Machine-learning estimates, not calculations

orthorhombic FeAl3Si2 (001)/C49 ZrSi2 (010) by ML-r2SCAN+rVV10 -> work per unit area to separate the interface into two free surfaces 3.14 J m⁻²
P63/mmc Be(10-11) on I-42d MgSiAs2(001) by ML-r2SCAN+rVV10 (remark: this method failed a lab check: work of separation) -> work per unit area to separate the interface into two free surfaces 1.71 J m⁻²
hexagonal ZnO (11-20)/rhombohedral Al4C3 (0001) by ML-r2SCAN+rVV10 -> work per unit area to separate the interface into two free surfaces 1.58 J m⁻²
L10 MnPt (001)/fluorite CaF2 (110) by ML-r2SCAN+rVV10 (remark: this method failed a lab check: work of separation) -> work per unit area to separate the interface into two free surfaces 0.87 J m⁻²
orthorhombic RuB2 (100)/cubic antiperovskite Ca3PN (110) by ML-r2SCAN+rVV10 (remark: this method failed a lab check: work of separation) -> work per unit area to separate the interface into two free surfaces 1.39 J m⁻²
fcc Rh (111)/hexagonal Sc2O2S (0001) by ML-r2SCAN+rVV10 (remark: this method failed a lab check: work of separation) -> work per unit area to separate the interface into two free surfaces 1.33 J m⁻²
bcc V (100)/hexagonal BaAgSb (10-10) by ML-r2SCAN+rVV10 (remark: this method failed a lab check: work of separation) -> work per unit area to separate the interface into two free surfaces 1.34 J m⁻²
Pm-3m TmAu(110) on Fm-3m Co2MnSn(111) by ML-r2SCAN+rVV10 -> work per unit area to separate the interface into two free surfaces 3.33 J m⁻²
Pnma SrNbO3(100) on Pnma GdScO3(100) by ML-r2SCAN+rVV10 (remark: this method failed a lab check: work of separation) -> work per unit area to separate the interface into two free surfaces 3.29 J m⁻²
P63/mmc Pt2Si3(0001) on P4/nmm BaHI(001) by ML-r2SCAN+rVV10 (remark: this method failed a lab check: work of separation) -> work per unit area to separate the interface into two free surfaces 0.43 J m⁻²
WC-type MoP (10-11)/hcp Tl (10-10) by ML-r2SCAN+rVV10 -> work per unit area to separate the interface into two free surfaces 1.78 J m⁻²
orthorhombic ZrGe2 (010)/L10 NbIr (100) by ML-r2SCAN+rVV10 -> work per unit area to separate the interface into two free surfaces 4.36 J m⁻²
hexagonal Cr2AlC (10-10)/hexagonal AuSn (10-10) by ML-r2SCAN+rVV10 -> work per unit area to separate the interface into two free surfaces 1.4 J m⁻²
fcc Ag (100)/orthorhombic Bi2GeO5 (110) by ML-r2SCAN+rVV10 (remark: this method failed a lab check: work of separation) -> work per unit area to separate the interface into two free surfaces 0.71 J m⁻²
Pm-3m VIr3(110) on P-62m Pt2Ge(10-10) by ML-r2SCAN+rVV10 -> work per unit area to separate the interface into two free surfaces 4.17 J m⁻²
CsCl-type YbPd (110)/body-centered tetragonal In (001) by ML-r2SCAN+rVV10 -> work per unit area to separate the interface into two free surfaces 1.93 J m⁻²
orthorhombic BaAg2 (011)/tetragonal V3B2 (100) by ML-r2SCAN+rVV10 -> work per unit area to separate the interface into two free surfaces 2.13 J m⁻²
orthorhombic BiInO3 (100)/perovskite CaSnO3 (010) by ML-r2SCAN+rVV10 -> work per unit area to separate the interface into two free surfaces 1.54 J m⁻²
R-3m Ti5Al2C3(0001) on Pnma PtSi(100) by ML-r2SCAN+rVV10 -> work per unit area to separate the interface into two free surfaces 4.37 J m⁻²
wurtz-stannite Cu2MgSiS4 (010)/tetragonal GeO2 (110) by ML-r2SCAN+rVV10 -> work per unit area to separate the interface into two free surfaces 0.69 J m⁻²
hexagonal Nb2AlC (0001)/fcc Cu (100) by ML-r2SCAN+rVV10 -> work per unit area to separate the interface into two free surfaces 4.34 J m⁻²
tetragonal NbP (001)/hexagonal MoSe2 (0001) by ML-r2SCAN+rVV10 (remark: this method failed a lab check: work of separation) -> work per unit area to separate the interface into two free surfaces 1.63 J m⁻²
rhombohedral PtTe (0001)/cubic GaAs (110) by ML-r2SCAN+rVV10 (remark: this method failed a lab check: work of separation) -> work per unit area to separate the interface into two free surfaces 0.35 J m⁻²
tetragonal CoPt (101)/monoclinic Pt5Se4 (001) by ML-r2SCAN+rVV10 -> work per unit area to separate the interface into two free surfaces 1.96 J m⁻²
hexagonal Ti2GaC (10-10)/cubic CdTe (110) by ML-r2SCAN+rVV10 (remark: this method failed a lab check: work of separation) -> work per unit area to separate the interface into two free surfaces 0.82 J m⁻²
Fm-3m ScB12(110) on R-3 ZnPtF6(01-12) by ML-r2SCAN+rVV10 (remark: this method failed a lab check: work of separation) -> work per unit area to separate the interface into two free surfaces 1.85 J m⁻²
Pmmn Ag3Sn(100) on I41/a CaWO4(101) by ML-r2SCAN+rVV10 (remark: this method failed a lab check: work of separation) -> work per unit area to separate the interface into two free surfaces 0.49 J m⁻²
bcc V (110)/cubic SrCl2 (111) by ML-r2SCAN+rVV10 (remark: this method failed a lab check: work of separation) -> work per unit area to separate the interface into two free surfaces 0.74 J m⁻²
cubic ZrN (100)/tetragonal ZnF2 (100) by ML-r2SCAN+rVV10 (remark: this method failed a lab check: work of separation) -> work per unit area to separate the interface into two free surfaces 1.88 J m⁻²
I41/a SrMoO4(001) on I41/a CaZnF4(001) by ML-r2SCAN+rVV10 -> work per unit area to separate the interface into two free surfaces 1.14 J m⁻²
hexagonal CuS (0001)/cubic Li2AgSb (110) by ML-r2SCAN+rVV10 (remark: this method failed a lab check: work of separation) -> work per unit area to separate the interface into two free surfaces 1.15 J m⁻²
hexagonal V2AlC (0001)/L21 Co2FeAl (110) by ML-r2SCAN+rVV10 -> work per unit area to separate the interface into two free surfaces 5.31 J m⁻²